A fitted model's guesses (not simulated directly).

ML-r2SCAN meta-GGA run on Sc2GaFe2MoPt2 (P6/m) finished: ωp = 2.1 eV
ML-r2SCAN meta-GGA run on Ba2Mg3NiRh4 (P-4m2) finished: ωp = 2.8 eV
ML-r2SCAN meta-GGA run on Mg6Sn3Pt4Pb (Cmcm) finished: ωp = 4.4 eV
ML-r2SCAN meta-GGA run on GaNb12Si3 (No. 100) finished: ωp = 3.1 eV
ML-r2SCAN meta-GGA run on Zr2Ti3AlB6C2 (P6/mmm) finished: ωp = 3.2 eV
ML-r2SCAN meta-GGA run on Ru6Sc5Nd (No. 71) finished: ωp = 5.9 eV
ML-r2SCAN meta-GGA run on Nb14MoPd (P4/mmm) finished: ωp = 6.0 eV
ML-r2SCAN meta-GGA run on Cu2Y3Si4 (No. 12) finished: ωp = 3.4 eV
ML-r2SCAN meta-GGA run on Ge3Sb4 (No. 11) finished: ωp = 2.7 eV
ML-r2SCAN meta-GGA run on Ni10YLa (No. 47) finished: ωp = 3.8 eV
ML-r2SCAN+rVV10 run on Sc3Te4 (No. 217) finished: ωp = 1.9 eV
ML-r2SCAN+rVV10 run on Pt2Bi6ZrY6 (No. 121) finished: ωp = 1.4 eV
ML-r2SCAN, from the Fermi surface run on SnPdV (No. 62) finished: mean intraband plasma frequency = 1.8 eV
ML-r2SCAN meta-GGA run on Co2ScCP (No. 63) finished: ωp = 3.0 eV
ML-r2SCAN meta-GGA run on La2SiC (No. 11) finished: ωp = 2.3 eV
ML-r2SCAN meta-GGA run on Al2MgLa3 (No. 123) finished: ωp = 2.8 eV
ML-r2SCAN meta-GGA run on Ti10Ir2Mg (No. 63) finished: ωp = 1.7 eV
ML-r2SCAN meta-GGA run on Zn4PtPd3Ca2 (No. 115) finished: ωp = 4.5 eV
ML-r2SCAN meta-GGA run on UNb3 (P4/nmm) finished: ωp = 5.0 eV
ML-r2SCAN+rVV10 run on Bi2Sn2Cd (No. 139) finished: ωp = 6.8 eV
ML-r2SCAN meta-GGA run on Ga2Al37Ta12Ba (No. 2) finished: ωp = 2.5 eV
ML-r2SCAN+rVV10 run on LiNa2K7Te (No. 187) finished: ωp = 3.1 eV
ML-r2SCAN+U run on SnCu3O4 (No. 121) finished: ωp = 1.1 eV
ML-r2SCAN meta-GGA run on InAu6Sb (No. 187) finished: ωp = 5.6 eV
ML-r2SCAN meta-GGA run on Co6C4P (No. 63) finished: ωp = 2.5 eV
ML-r2SCAN meta-GGA run on In9Er2YP6 (No. 123) finished: ωp = 4.1 eV
ML-r2SCAN meta-GGA run on AlInAu2Y (No. 47) finished: ωp = 5.1 eV
ML-r2SCAN meta-GGA run on HfNi2Si (No. 194) finished: ωp = 3.8 eV
ML-r2SCAN meta-GGA run on Sc2IrCr (No. 123) finished: ωp = 3.6 eV
ML-r2SCAN meta-GGA run on Ce4Ga6Sn3Pd15 (P2/c) finished: ωp = 2.6 eV
ML-r2SCAN meta-GGA run on La2Rh2Cu (C2/c) finished: ωp = 2.7 eV
ML-r2SCAN+rVV10 run on As3Pa2PuP6 (No. 12) finished: ωp = 1.6 eV